Estimated by a model fitted to DFT

compound  functional  remark  work of separation [J/m^2]
rhombohedral Ba$_{3}$W$_{2}$O$_{9}$(01-12)/orthorhombic YCrO$_{3}$(100) interface  ML-estimated r²SCAN+rVV10  -  1.08
Ag(001) on NaTaO3(120) (orthorhombic perovskite structure)  ML-estimated r²SCAN+rVV10  this method failed a lab check: a work of adhesion's change between two substrates  0.54
Fm-3m K2Te(111) on P4/nmm PbBrF(001)  ML-estimated r²SCAN+rVV10  -  0.17
R-3m GaGeTe(0001) on P-3m1 AgScSe2(0001)  ML-estimated r²SCAN+rVV10  -  0.63
N-terminated Ti$_{3}$AlN(111) (antiperovskite type)/Ni(111) interface  ML-estimated r²SCAN+rVV10  this method has passed no lab check, and failed one on pairs that react  3.83
tetragonal CoSn$_{2}$(100)/tetragonal W$_{2}$B(211) interface  ML-estimated r²SCAN+rVV10  -  2.66
Ti-terminated CaTiO$_{3}$(010) (orthorhombic perovskite type)/Rh(111) interface  ML-estimated r²SCAN+rVV10  this method failed a lab check: a work of adhesion's change between two substrates  1.6
monoclinic Cu$_{6}$Sn$_{5}$(001)/hexagonal Re(0001) interface  ML-estimated r²SCAN+rVV10  -  3.18
Cmcm ScGe2(021) on Pm-3m NiAl(110)  ML-estimated r²SCAN+rVV10  -  2.42
orthorhombic Ag$_{3}$Sn(001)/orthorhombic CsCuO(110) interface  ML-estimated r²SCAN+rVV10  this method failed a lab check: work of separation  0.48
Fm-3m Co2MnSn (111) on P6_3/mmc BaNiO3 (10-10)  ML-estimated r²SCAN+rVV10  this method failed a lab check: work of separation  2.14
MAX-phase Zr$_{2}$InN(0001)/D88 Ti$_{5}$Si$_{3}$(10-10) interface  ML-estimated r²SCAN+rVV10  -  4.03